Surrogate-model predictions

tetragonal Ta$_{5}$Si$_{3}$(110)/rhombohedral RbSmO$_{2}$(10$\bar{1}$4) interface; ML-estimated r2SCAN+rVV10 (remark: this method failed a lab check: work of separation); interface separation energy: 1.64 J/m²